Surrogate-model predictions

With surrogate r2SCAN+rVV10, we obtain for NiSb(10-10) [P6<sub>3</sub>/mmc] deposited on MoP(10-10) [P-6m2] a W<sub>sep</sub> of 1.2 J m⁻². Calculations on Fm-3m CoSi2(110) on Pm-3m PrCd(111) with surrogate r2SCAN+rVV10 yield a W<sub>sep</sub> of 2.7 J m⁻². With surrogate r2SCAN+rVV10, we obtain for ZrS<sub>2</sub>(0001) [P-3m1] deposited on GeS(100) [Pnma] a W<sub>sep</sub> of 0.3 J m⁻². With surrogate r2SCAN+rVV10, we obtain for PrH<sub>2</sub>(110) [Fm-3m] deposited on Co<sub>2</sub>AlSi<sub>2</sub>(01-11) [P-3m1] a W<sub>sep</sub> of 2.1 J m⁻².